Surrogate-model predictions

Calculations on the R-3m PtCoO<sub>2</sub>(0001)/R-3c rhodium trifluoride (10-14) interface with ML-predicted r²SCAN+rVV10 (remark: this method failed a lab check: work of separation) yield a work per unit area to separate the interface into two free surfaces of 3.5 J/m^2.
Calculations on the R-3m Ti<sub>5</sub>Al<sub>2</sub>C<sub>3</sub>(0001)/Pm-3m LaMg(111) interface with ML-predicted r²SCAN+rVV10 yield a work per unit area to separate the interface into two free surfaces of 2.2 J/m^2.
Calculations on NiAl(110) on ZrO2(001) (baddeleyite structure) with ML-predicted r²SCAN+rVV10 (remark: this method failed a lab check: a work of adhesion's change between two substrates) yield a reversible work per unit area to separate the interface into two free surfaces of 1.3 J/m^2.
With ML-predicted r²SCAN+rVV10, we obtain for Pm-3m ScAl3(110) on Im-3m Nb(111) a work per unit area to separate the interface into two free surfaces of 3.8 J/m^2.
Calculations on barium(110) on hafnium carbide (001) with ML-predicted r²SCAN+rVV10 (remark: this method has passed no lab check, and failed one on pairs that react) yield a reversible work per unit area to separate the interface into two free surfaces of 1.3 J/m^2.
Calculations on the Fm-3m calcium(100)/P-3m1 hafnium ditelluride (0001) interface with ML-predicted r²SCAN+rVV10 yield a work per unit area to separate the interface into two free surfaces of 1.3 J/m^2.
Calculations on the Fm-3m aluminum(111)/P3<sub>1</sub>21 gallium phosphate (0001) interface with ML-predicted r²SCAN+rVV10 (remark: this method failed a lab check: work of separation) yield a work per unit area to separate the interface into two free surfaces of 2.2 J/m^2.
Calculations on the P6<sub>3</sub>/mmc trititanium aluminide (0001)/R-3 sodium bismuthate (0001) interface with ML-predicted r²SCAN+rVV10 (remark: this method failed a lab check: work of separation) yield a work per unit area to separate the interface into two free surfaces of 7.3 J/m^2.
With ML-predicted r²SCAN+rVV10, we obtain for the Fd-3m YPt<sub>2</sub>(100)/Fm-3m scandium dodecaboride (100) interface a work per unit area to separate the interface into two free surfaces of 3.9 J/m^2.
Calculations on Pbcn V2C(110) on Pm-3m MgPd(110) with ML-predicted r²SCAN+rVV10 yield a work per unit area to separate the interface into two free surfaces of 3 J/m^2.
Calculations on the P4<sub>2</sub>/mnm CoGa<sub>3</sub>(100)/P6<sub>3</sub>/mmc AuSn(10-11) interface with ML-predicted r²SCAN+rVV10 yield a work per unit area to separate the interface into two free surfaces of 1.8 J/m^2.
With ML-predicted r²SCAN+rVV10, we obtain for the R3m zirconium dichloride (0001)/P-6m2 gallium selenide (0001) interface a work per unit area to separate the interface into two free surfaces of 0.2 J/m^2.
With ML-predicted r²SCAN+rVV10, we obtain for the P6<sub>3</sub>/mmc zirconium(10-11)/P6<sub>3</sub>/mmc cadmium(0001) interface a work per unit area to separate the interface into two free surfaces of 2.3 J/m^2.
Calculations on the I4/mmm TiGa<sub>3</sub>(001)/Pm-3n niobium-germanium(111) interface with ML-predicted r²SCAN+rVV10 yield a work per unit area to separate the interface into two free surfaces of 3.2 J/m^2.
Calculations on the Pnma Ca<sub>3</sub>AsN(100)/P2<sub>1</sub>/m zirconium triselenide (001) interface with ML-predicted r²SCAN+rVV10 yield a work per unit area to separate the interface into two free surfaces of 1 J/m^2.
With ML-predicted r²SCAN+rVV10, we obtain for P63/mmc Er(0001) on Fd-3m LuIr2(100) a work per unit area to separate the interface into two free surfaces of 4 J/m^2.
Calculations on the Pnma titanium monosilicide (110)/Pm-3n niobium-tin(100) interface with ML-predicted r²SCAN+rVV10 yield a work per unit area to separate the interface into two free surfaces of 3.5 J/m^2.
Calculations on sodium(110) on magnesium oxide (001) with ML-predicted r²SCAN+rVV10 (remark: this method failed a lab check: a work of adhesion's change between two substrates) yield a reversible work per unit area to separate the interface into two free surfaces of 0.2 J/m^2.
With ML-predicted r²SCAN+rVV10, we obtain for silver(001) on B-terminated magnesium diboride (0001) (remark: this method has passed no lab check, and failed one on pairs that react) a reversible work per unit area to separate the interface into two free surfaces of 2.7 J/m^2.
With ML-predicted r²SCAN+rVV10, we obtain for the P6/mmm yttrium disilicide (11-20)/P-4m2 Ga<sub>2</sub>AsP(100) [zincblende (110)] interface (remark: this method failed a lab check: work of separation) a work per unit area to separate the interface into two free surfaces of 0.8 J/m^2.
Calculations on the Cmcm YGe<sub>3</sub>(010)/F-43m gallium antimonide (100) interface with ML-predicted r²SCAN+rVV10 (remark: this method failed a lab check: work of separation) yield a work per unit area to separate the interface into two free surfaces of 1.9 J/m^2.
Calculations on the Cmc2<sub>1</sub> strontium pyroniobate (010)/Pa-3 magnesium ditelluride (110) interface with ML-predicted r²SCAN+rVV10 yield a work per unit area to separate the interface into two free surfaces of 0.4 J/m^2.
With ML-predicted r²SCAN+rVV10, we obtain for the Fm-3m tantalum carbide (100)/Fm-3m gadolinium antimonide (100) interface a work per unit area to separate the interface into two free surfaces of 1.8 J/m^2.
With ML-predicted r²SCAN+rVV10, we obtain for I4/mmm NbGa3(101) on Fm-3m ScS(100) a work per unit area to separate the interface into two free surfaces of 1.4 J/m^2.
Calculations on the P-3m1 tantalum hemicarbide (0001)/Im-3 iridium triantimonide (110) interface with ML-predicted r²SCAN+rVV10 (remark: this method failed a lab check: work of separation) yield a work per unit area to separate the interface into two free surfaces of 3.1 J/m^2.
Calculations on the Fd-3m bismuth iridate (100)/I4/mmm Na<sub>4</sub>OI<sub>2</sub>(001) interface with ML-predicted r²SCAN+rVV10 (remark: this method failed a lab check: work of separation) yield a work per unit area to separate the interface into two free surfaces of 0.3 J/m^2.
Calculations on the Immm K<sub>2</sub>PtS<sub>2</sub>(001)/P6<sub>3</sub>mc magnesium telluride (10-10) interface with ML-predicted r²SCAN+rVV10 yield a work per unit area to separate the interface into two free surfaces of 0.3 J/m^2.
With ML-predicted r²SCAN+rVV10, we obtain for the P-4m2 AlInAs<sub>2</sub>(100) [zincblende (110)]/C2/m arsenic telluride (001) interface a work per unit area to separate the interface into two free surfaces of 0.5 J/m^2.
Calculations on the F-43m HfPdSn(110)/P2<sub>1</sub>/m zirconium trisulfide (001) interface with ML-predicted r²SCAN+rVV10 yield a work per unit area to separate the interface into two free surfaces of 1.4 J/m^2.
Calculations on strontium(001) on tungsten carbide-structured tantalum nitride (10−10) with ML-predicted r²SCAN+rVV10 (remark: this method has passed no lab check, and failed one on pairs that react) yield a reversible work per unit area to separate the interface into two free surfaces of 1.9 J/m^2.
With ML-predicted r²SCAN+rVV10, we obtain for the P6<sub>3</sub>/mmc Zr<sub>2</sub>InN(10-10)/I4/mmm Ba<sub>2</sub>HfS<sub>4</sub>(001) interface (remark: this method failed a lab check: work of separation) a work per unit area to separate the interface into two free surfaces of 1 J/m^2.
Calculations on I41/amd Sn(110) on Fm-3m RbCl(100) with ML-predicted r²SCAN+rVV10 (remark: this method failed a lab check: work of separation) yield a work per unit area to separate the interface into two free surfaces of 0.2 J/m^2.